Machine-learning estimates, not calculations

{"compound": "Pm-3m KZnF3(100) on P21/c NdSe2(100)", "method": "surrogate r2SCAN+rVV10", "work of interfacial separation [J/m^2]": 1.02}
{"compound": "LuMg(100)/RuSe2(100)", "method": "surrogate r2SCAN+rVV10", "remark": "this method failed a lab check: work of separation", "work of interfacial separation [J/m^2]": 3.43}
{"compound": "I4/mcm Nb5Ge3(110) on P-6m2 WC(10-10)", "method": "surrogate r2SCAN+rVV10", "work of interfacial separation [J/m^2]": 4.51}
{"compound": "TiSi2(010) (Fddd)/SiSe2(010)", "method": "surrogate r2SCAN+rVV10", "remark": "this method failed a lab check: work of separation", "work of interfacial separation [J/m^2]": 0.73}
{"compound": "P-3m1 Ag2F(10-10) on P6/mmm BaAg5(10-10)", "method": "surrogate r2SCAN+rVV10", "work of interfacial separation [J/m^2]": 2.41}
{"compound": "In(101)/trigonal GeO2(10-10)", "method": "surrogate r2SCAN+rVV10", "remark": "this method failed a lab check: work of separation", "work of interfacial separation [J/m^2]": 1.78}
{"compound": "TmAu(110)/Mo3B2(201)", "method": "surrogate r2SCAN+rVV10", "work of interfacial separation [J/m^2]": 3.29}
{"compound": "β-Co(100)/hexagonal CdS(11-20)", "method": "surrogate r2SCAN+rVV10", "remark": "this method failed a lab check: work of separation", "work of interfacial separation [J/m^2]": 2.13}
{"compound": "VIr3(111)/CaIn2P2(0001)", "method": "surrogate r2SCAN+rVV10", "remark": "this method failed a lab check: work of separation", "work of interfacial separation [J/m^2]": 2.72}
{"compound": "P-6m2 WN(0001) on Fm-3m TbAs(100)", "method": "surrogate r2SCAN+rVV10", "work of interfacial separation [J/m^2]": 3.05}
{"compound": "Ta(110)–YSi(111) (CrB structure) interface", "method": "surrogate r2SCAN+rVV10", "remark": "this method has passed no lab check, and failed one on pairs that react", "work of separation (WoS) [J/m^2]": 3.16}
{"compound": "VIr3(110)/Cu3NbSe4(100)", "method": "surrogate r2SCAN+rVV10", "remark": "this method failed a lab check: work of separation", "work of interfacial separation [J/m^2]": 2.09}